ML estimates for materials that may not exist (not first-principles results)

formula  theory  remark  work of separation [J/m²]
rhombohedral KLaS2(0001) on tetragonal K2PtCl4(100)  ML-r²SCAN+rVV10  this method failed a lab check  0.68
orthorhombic Ir3Si4(100) on rhombohedral Ni3S2(10-11)  ML-r²SCAN+rVV10  this method failed a lab check  2.10
α-Ti3AlC2(0001) on rhombohedral ZnSnF6(01-12)  ML-r²SCAN+rVV10  this method failed a lab check  4.67
cubic Dy2O3(110) on orthorhombic LaFeO3(100)  ML-r²SCAN+rVV10  this method failed a lab check  1.68
Fm-3m HoAs(100) on Cmcm InI(001)  ML-r²SCAN+rVV10  this method failed a lab check  0.61
hexagonal Nb4AlC3(0001) on rhombohedral NaTmS2(10-14)  ML-r²SCAN+rVV10  this method failed a lab check  1.49
antifluorite K2Te(111) on cubic LaP(100)  ML-r²SCAN+rVV10  this method failed a lab check  0.36
Pm-3m NdB6(111) on Fm-3m I(111)  ML-r²SCAN+rVV10  this method failed a lab check  0.85
Heusler Co2MnGe(110) on tetragonal AgGaSe2(101)  ML-r²SCAN+rVV10  this method failed a lab check  1.60
cubic KBr(100) on cubic LaTe(100)  ML-r²SCAN+rVV10  this method failed a lab check  0.41
γ′-Cu3Al(100) on hexagonal CdS(0001)A  ML-r²SCAN+rVV10  this method failed a lab check  1.19
rhombohedral BaSiF6(11-20) on tetragonal Ba2SnO4(001)  ML-r²SCAN+rVV10  this method failed a lab check  0.44
D03 Fe3Si(111) on trigonal SnS2(0001)  ML-r²SCAN+rVV10  this method failed a lab check  2.97
TiO2(110) (P4_2/mnm) on fcc Cu(111)  ML-r²SCAN+rVV10  this method failed a lab check  1.02
cubic LaRu2(111) on cubic ZrO2(111), coincidence cell 2  ML-r²SCAN+rVV10  this method failed a lab check  1.26
orthorhombic PtO2(010) on cubic TiN(100)  ML-r²SCAN+rVV10  this method failed a lab check  3.43
bcc K(100) on orthorhombic Ca2Ge(001)  ML-r²SCAN+rVV10  this method failed a lab check  0.46
trigonal Ti3O(10-10) on cubic La2Hf2O7(110)  ML-r²SCAN+rVV10  this method failed a lab check  1.67
bcc Na(110) on orthorhombic Ta3N5(001), coincidence cell 2  ML-r²SCAN+rVV10  this method failed a lab check  1.38
orthorhombic Si2N2O(110) on α-SrBr2(001)  ML-r²SCAN+rVV10  this method failed a lab check  0.96
cubic Ca(100) on MAX-phase Zr2InN(0001)  ML-r²SCAN+rVV10  this method failed a lab check  1.92
trigonal MgCl2(0001) on rhombohedral KLuS2(10-11)  ML-r²SCAN+rVV10  this method failed a lab check  0.13
δ-Ni2Si(100) on cubic SnF3(100)  ML-r²SCAN+rVV10  this method failed a lab check  0.84
cubic CdF2(110) on monoclinic Ba2ZnO3(001)  ML-r²SCAN+rVV10  this method failed a lab check  1.36
cubic Mg2Ge(111) on rhombohedral MgCN2(11-20)  ML-r²SCAN+rVV10  this method failed a lab check  0.69
D03 Fe3Al(111) on tetragonal BaS3(001)  ML-r²SCAN+rVV10  this method failed a lab check  3.31
hcp Tl(10-10) on orthorhombic CaAg(111)  ML-r²SCAN+rVV10  this method failed a lab check  1.27
cubic Ge(111) on tetragonal Ti5Si4(100), coincidence cell 2  ML-r²SCAN+rVV10  this method failed a lab check  2.72
tetragonal Ba3SiO5(110) on rhombohedral NaRhO2(10-14)  ML-r²SCAN+rVV10  this method failed a lab check  1.22
cubic TiN(100) on cubic AlP(110)  ML-r²SCAN+rVV10  this method failed a lab check  0.84
C15 MgCu2(111) on trigonal Si3N4(10-10)  ML-r²SCAN+rVV10  this method failed a lab check  2.77
tetragonal Zr2Si(001) on bcc Cs(110), coincidence cell 2  ML-r²SCAN+rVV10  this method failed a lab check  0.80